Estimated by a model fitted to DFT

[ML-estimated HSE06] wurtzite ZnO, vacancy on the Zn site next to interstitial Cl (remark: shallow levels aren't counted): location of ε(+1/0) above the valence band edge = 0.37 eV
[ML-estimated HSE06] Hf0.5Zr0.5O2 in hafnia's polar orthorhombic form, with Hf and Zr in alternate (001) planes, Sr_Hf-Zn_Hf complex (remark: shallow levels aren't counted): E(+1/0) − E_VBM = 0.59 eV
[estimated HSE06] 2H-MoS2 (space group P63/mmc), nearest-neighbour pair of Zr at a site normally held by Mo and a vacancy on the S sublattice (remark: shallow levels aren't counted): 0/-1 thermodynamic level (from VBM) = 0.07 eV
[ML-predicted HSE06] monoclinic HfO2 (space group P21/c), Nb_Hf-Li_i complex (remark: shallow levels aren't counted): +1/0 level, VBM-referenced = 4.15 eV
[ML-estimated HSE06] alpha-quartz GeO2, nearest-neighbor pair of Li substituting for Ge and F at an O site (remark: shallow levels aren't counted): (-1/-2) level measured from the valence band maximum = 2.67 eV
[surrogate HSE06] 4H-SiC (space group P63mc), complex of one Ti atom in place of a host Si atom and C on the Si sublattice at nearest-neighbour separation (remark: shallow levels aren't counted): thermodynamic 0/-1 level above the valence band = 2.83 eV
[ML-predicted HSE06] SiGe, ordered as zinc blende (the real alloy is random), substitutional gold on the germanium sublattice next to fluorine in place of one germanium atom (remark: shallow levels aren't counted): ε(-1/-2) − E_V = 1.03 eV
[ML-estimated HSE06] monoclinic ZrO2, Hf atom occupying a Zr site paired with a P_Zr substitution (remark: shallow levels aren't counted): thermodynamic +2/+1 level above the valence band = 0.39 eV
[ML-HSE06] α-Al2O3, Sb on Al's site next to interstitial Be (remark: shallow levels aren't counted): location of ε(0/-2) above the valence band edge = 7.04 eV
[surrogate HSE06] zinc-blende InP (space group F-43m), complex of a V_P vacancy and a Be_i interstitial (remark: shallow levels aren't counted): (+1/0) level measured from the valence band maximum = 1.3 eV
[estimated HSE06] β-Ga2O3 (space group C2/m), C on Ga's site next to Zr on Ga's site (remark: shallow levels aren't counted): +2/0 thermodynamic level (from VBM) = 3.97 eV
[ML-estimated HSE06] rock-salt MgO, Cl_i-N_i complex (remark: shallow levels aren't counted): ε(-1/-2) − E_V = 4.82 eV